Surrogate-model predictions

A-type lanthanum sesquioxide, $\mathrm{Se_{O}}$-$\mathrm{Li_{i}}$ pair
functional: ML-predicted HSE06 hybrid DFT
remark: shallow levels aren't counted
(7+/5+) level's depth below the conduction band minimum: 4.78 eV

CuAu-I ordered InGaAs2 [P-4m2], Te on As's site next to W on In's site, an ordered alloy
functional: estimated HSE06 hybrid DFT
remark: shallow levels aren't counted
(2+/0) level's depth below the conduction band minimum: 0.03 eV

4H-carborundum, $\mathrm{In_{C}}$-$\mathrm{P_{C}}$ pair
functional: ML-predicted HSE06 hybrid DFT
remark: shallow levels aren't counted
(2+/1+) level's depth below the conduction band minimum: 2.45 eV

zirconium(IV) silicate (ZrSiO$_{4}$) [I4$_{1}$/amd, #141], $\mathrm{V_{Si}}$-$\mathrm{Cr_{i}}$ pair
functional: ML-estimated HSE06 hybrid DFT
remark: shallow levels aren't counted
(0/1−) level's depth below the conduction band minimum: 3.71 eV

monoclinic ZrO2 [P21/c], Al on Zr's site next to K on Zr's site
functional: ML-HSE06 hybrid DFT
remark: shallow levels aren't counted
(0/1−) level's depth below the conduction band minimum: 3.92 eV

tetragonal strontium titanium trioxide, $\mathrm{S_{O}}$-$\mathrm{Li_{i}}$ pair
functional: ML-estimated HSE06 hybrid DFT
remark: shallow levels aren't counted
(7+/5+) level's depth below the conduction band minimum: 2.32 eV

wurtzite AlN [P63mc], La on Al's site next to Zn on Al's site
functional: ML-HSE06 hybrid DFT
remark: shallow levels aren't counted
(1+/0) level's depth below the conduction band minimum: 5.11 eV

theta-aluminum(III) oxide, $\mathrm{Be_{Al}}$-$\mathrm{Mn_{i}}$ pair
functional: surrogate HSE06 hybrid DFT
remark: shallow levels aren't counted
(0/1−) level's depth below the conduction band minimum: 1.42 eV

bromellite (beryllium monoxide), $\mathrm{Hf_{Be}}$-$\mathrm{Ta_{Be}}$ pair
functional: surrogate HSE06 hybrid DFT
remark: shallow levels aren't counted
(3−/4−) level's depth below the conduction band minimum: 0.04 eV

rhombohedral LaAlO3 [R-3c], Mg on La's site next to Ta on Al's site
functional: ML-predicted HSE06 hybrid DFT
remark: shallow levels aren't counted
(0/1−) level's depth below the conduction band minimum: 0.35 eV

rutile germanium(IV) oxide, $\mathrm{Ge_{O}}$-$\mathrm{Li_{Ge}}$ pair
functional: ML-predicted HSE06 hybrid DFT
remark: shallow levels aren't counted
(3+/1+) level's depth below the conduction band minimum: 1.59 eV

zincblende SiGe [F-43m, #216], $\mathrm{Sc_{Si}}$-$\mathrm{Cr_{i}}$ pair, an ordered alloy
functional: ML-HSE06 hybrid DFT
remark: shallow levels aren't counted
(1+/0) level's depth below the conduction band minimum: 0.64 eV